Approximate values from a learned model for materials that may not exist.

Rb2W3O9(TeO3) in R3; ML-G0W0 with spin-orbit coupling; predicted band gap 4.26 eV
Fe6Si2C in P4/mmm; ML-HSE06; predicted band gap 0.00 eV
Ni5TeSe2 in I4/mmm; ML-HSE06; predicted band gap 0.00 eV
KSr9HfH12S18 in P-1; ML-GW (G₀W₀@r2SCAN); predicted band gap 3.43 eV
Tl2AlCl9 in C2221; ML-HSE06; predicted band gap 2.31 eV
SrCa2HgF8 in Pmmm; ML-HSE06; predicted band gap 5.30 eV
Sr2CuNSe in P4/mmm; ML-HSE06; predicted band gap 0.87 eV
Li3Sr2CuSi2Y8 in P2; ML-HSE06; predicted band gap 0.00 eV
Sc2In(AsO4)3 in C2/m; ML-GW (G₀W₀@r2SCAN); predicted band gap 5.94 eV
Mn2PbAs in Pmm2; ML-HSE06; predicted band gap 0.00 eV
ScAgTeSe in P3m1; ML-DD-r2SCANH; predicted band gap 1.55 eV
Cs6Bi4O9 in P-1; ML-HSE06; predicted band gap 3.52 eV
KU2P3O14 in Pbcn; ML-HSE06; predicted band gap 4.26 eV
Si7Se12S2 in I-4; ML-HSE06; predicted band gap 3.38 eV
BaCu2SnSeS3 in P1; ML-HSE06+D3; predicted band gap 1.92 eV
SrY2Ge4O12 in P4/nbm; ML-HSE06; predicted band gap 5.29 eV
Tl8CrO5(N3)3F in P1; ML-HSE06; predicted band gap 1.69 eV
CaZn3Te4 in I-42m; ML-HSE06; predicted band gap 2.24 eV
Ag2BeSiO4 in Pca21; ML-G0W0 with spin-orbit coupling; predicted band gap 3.05 eV
AgNbI6 in R-3; ML-HSE06; predicted band gap 0.86 eV
In6Si3S5 in R3m; ML-GW (G₀W₀@r2SCAN); predicted band gap 1.22 eV
YMnFeO4 in P4122; ML-HSE06; predicted band gap 2.29 eV
Ga7BAs8 in Cm; ML-GW (G₀W₀@r2SCAN); predicted band gap 1.48 eV
RbCrTeP2Se3S3 in Cc; ML-HSE06; predicted band gap 2.33 eV
TlInW2O8 in P-3m1; ML-HSE06; predicted band gap 5.72 eV
LiEuGdS3 in R-3m; ML-HSE06; predicted band gap 1.11 eV
MnVO4·H2O in C2/c; ML-HSE06; predicted band gap 2.94 eV
Ba2AgTe in Amm2; ML-HSE06; predicted band gap 0.00 eV
WMo2S6 in P3m1; ML-HSE06; predicted band gap 1.39 eV
Rb4Er2InAlBr12 in P-1; ML-HSE06 (remark: 4f levels left out); predicted band gap 3.70 eV
C32H26Mn2N4O10 in P-1; ML-HSE06; predicted band gap 3.08 eV
BaScTe2F in P4/mmm; ML-HSE06; predicted band gap 0.86 eV